# Values estimated by a neural network

## K6Sn5I6F10 (space group C2/m)
ML-r²SCAN+rVV10 results
cV(298 K): 0.35 kJ/(kg K)